Output of a DFT surrogate for known or invented materials:

1L WSSe (Se side down)/Cu (100) by ML-r2SCAN+rVV10 with HSE06 band edges (remark: this method failed a lab check) → φBn 0.86 eV
1L phosphorene/Y (0001) by ML-r2SCAN+rVV10 with HSE06 band edges (remark: this method failed a lab check) → φBn 0.70 eV
1L Bi2Se3/Co (0001) by ML-r2SCAN+rVV10 with HSE06 band edges (remark: this method failed a lab check) → φBn -0.80 eV
monolayer SnS on CoSi2(110) by ML-r2SCAN+rVV10 with HSE06 band edges (remark: this method failed a lab check) → φBn 1.10 eV
1L BiOCl/Fe (110) by ML-r2SCAN+rVV10 with HSE06 band edges (remark: this method failed a lab check) → φBn -0.40 eV
1L MoTe2/WSi2 (110) by ML-r2SCAN+rVV10 with HSE06 band edges (remark: this method failed a lab check) → φBn 0.55 eV
1L ZrS3/Hf (0001) by ML-r2SCAN+rVV10 with HSE06 band edges (remark: this method failed a lab check) → φBn -0.02 eV
1L MoS2/Td-WTe2 by ML-r2SCAN+rVV10 with HSE06 band edges (remark: this method failed a lab check) → φBn 0.52 eV
1L HfSe2/CoSi2 (111) by ML-r2SCAN+rVV10 with HSE06 band edges (remark: this method failed a lab check) → φBn 0.29 eV
monolayer PtTe2 on Au(111) by ML-r2SCAN+rVV10 with HSE06 band edges (remark: this method failed a lab check) → φBn 0.74 eV
1L SnSe2/In (101) by ML-r2SCAN+rVV10 with HSE06 band edges (remark: this method failed a lab check) → φBn 0.03 eV
1L BiOI/TiS2 by ML-r2SCAN+rVV10 with HSE06 band edges (remark: this method failed a lab check) → φBn 1.06 eV
1L antimonene/Zr (0001) by ML-r2SCAN+rVV10 with HSE06 band edges (remark: this method failed a lab check) → φBn 0.86 eV
1L SnS2/Co (0001) by ML-r2SCAN+rVV10 with HSE06 band edges (remark: this method failed a lab check) → φBn 0.40 eV
monolayer MoTe2 on PdBi2 by ML-r2SCAN+rVV10 with HSE06 band edges (remark: this method failed a lab check) → φBn 0.37 eV
1L BiOBr/Hf (0001) by ML-r2SCAN+rVV10 with HSE06 band edges (remark: this method failed a lab check) → φBn -0.69 eV